{"compound": "Ba3Al3P5", "space_group": "R-3c, #167", "method": "ML-r2SCAN and r2SCAN+rVV10", "high-frequency dielectric constant": 7.3}
{"compound": "Bi2MnSe4", "space_group": "P21/c", "method": "ML-DFT-HSE06", "high-frequency dielectric constant": 11}